ML-r2SCAN predicts that Bi2Ac4Sr3Te12 (space group R-3m) has a shear modulus of 16.5 GPa.
ML-r2SCAN+rVV10 predicts that Os(0001) on TiO2(110) (brookite structure) (remark: this method failed a lab check) has a work of separation of 1.27 J/m².
ML-r2SCAN gives Ga2CuSc3 (space group P4/mmm) a plasma frequency of 3.45 eV.
ML-r2SCANh predicts that ZrCuCsSe2S (space group Cmcm) has a static permittivity of 41.3.